Estimates for ideal, clean interfaces

1. P-3m1 TiTe2(0001)/P6/mmm TaB2(0001) interface: ML-predicted r2SCAN+rVV10 work of separation (WoS) 1.66 J m-2
2. I4/m Ti5Se4(110)/R-3m RbTmO2(10-11) interface: ML-predicted r2SCAN+rVV10 (remark: this method failed a lab check: work of separation) work of separation (WoS) 1.05 J m-2
3. Cmcm AgCuS(010) on P4/nmm PrOI(001): ML-predicted r2SCAN+rVV10 work of separation (WoS) 0.29 J m-2
4. R-3m NaLuS2(0001)/Pmn2_1 Ag3PSe4(010) interface: ML-predicted r2SCAN+rVV10 work of separation (WoS) 0.4 J m-2
5. I4/mmm Dy2O2Te(101)/I4/mmm Sm2O2Te(101) interface: ML-predicted r2SCAN+rVV10 work of separation (WoS) 1.75 J m-2
6. R-3m KSmS2(10-14) on Pnma LaYO3(001): ML-predicted r2SCAN+rVV10 work of separation (WoS) 0.94 J m-2
7. interface between TiN(001) and lithiophosphate-structured Li3PO4(010): ML-predicted r2SCAN+rVV10 (remark: this method failed a lab check: a work of adhesion's change between two substrates) interfacial cleavage energy 0.69 J m-2
8. Pmc2_1 ScAlN2(110) [wurtzite (10-10)]/Im-3 IrAs3(110) interface: ML-predicted r2SCAN+rVV10 work of separation (WoS) 1.52 J m-2
9. F-43m BeSe(110)/F-43m ZnS(100) interface: ML-predicted r2SCAN+rVV10 work of separation (WoS) 0.94 J m-2
10. P6_3/mmc Lu(0001)/R-3m B6P(0001) interface: ML-predicted r2SCAN+rVV10 (remark: this method failed a lab check: work of separation) work of separation (WoS) 3.86 J m-2
11. Fm-3m Pd(111)/C2/m Y2Si2O7(110) interface: ML-predicted r2SCAN+rVV10 (remark: this method failed a lab check: work of separation) work of separation (WoS) 1.11 J m-2
12. I4/mmm In(101)/P312 SrGeTeO6(0001) interface: ML-predicted r2SCAN+rVV10 (remark: this method failed a lab check: work of separation) work of separation (WoS) 0.97 J m-2
13. Pm-3m TbZn(100)/R-3c Zr3O(10-11) interface: ML-predicted r2SCAN+rVV10 work of separation (WoS) 3.05 J m-2
14. interface between Ca(001) and C40-structured TaSi2(10−11): ML-predicted r2SCAN+rVV10 (remark: this method has passed no lab check, and failed one on pairs that react) interfacial cleavage energy 2.05 J m-2
15. Pnma Pd3B(010) on Fm-3m Cu(111): ML-predicted r2SCAN+rVV10 work of separation (WoS) 2.8 J m-2
16. P63/mmc Nb2AlC(0001) on P-3m1 Ta2C(01-11): ML-predicted r2SCAN+rVV10 work of separation (WoS) 5.06 J m-2